{"compound": "Y2NiPd3La4", "space_group": "P-4m2", "method": "ML-r²SCAN", "ħω_p [eV]": 2.96}
{"compound": "TiMn2FeSi2O9", "space_group": "R-3", "method": "ML-PBEsol+U", "remark": "without LO-TO splitting", "maximum zone-center phonon frequency (no LO-TO splitting) [1/cm]": 955}
{"compound": "silver titanium oxide (Ag2Ti4O9)", "space_group": "C2/m", "system": "point defect N_O", "method": "ML-r2SCAN with HSE06 band edges", "remark": "further charges may be stable", "(+1/0) CTL above the VBM [eV]": 0.49}
{"compound": "KC10NF14(100)", "space_group": "P-1", "method": "ML-r²SCAN", "ionization energy [eV]": 6.35}